Compound	Symmetry	System	Method	Surface energy [J/m2]
Co13Ge2	C2/m	(001) surface	ML-DFT (r2SCAN)	1.79
Ge3 O8 Ti1	P2_1/c	(010)-oriented surface	ML-DFT (r2SCAN)	1.10